Machine-learning estimates for real and hypothetical materials

When AgZnAlO₃ (P1, no. 1) (temp. 300 K) is calculated with ML-DFT-r2SCAN, the monoisotopic lattice thermal conductivity is 2.8 W m-1 K-1.
When Pt₃(C₂O₄)(SeO₃)₂ (C2/m, no. 12) (temp. 300 K) is calculated with ML-r²SCAN+U, the monoisotopic lattice thermal conductivity is 4 W m-1 K-1.
When K8ZnCdAs2P2 (P-1) (temperature: 300) is calculated with ML-DFT-r2SCAN, the average LTC at 300 K excluding isotope scattering, from r2SCAN Boltzmann transport calculations is 0.6 W m-1 K-1.
We ran ML-r²SCAN+rVV10 on Cs₂Pt₃Pb₂Se₃O₁₈ (P3m1, no. 156) (temp. 300 K) and found that its monoisotopic lattice thermal conductivity is 1.1 W m-1 K-1.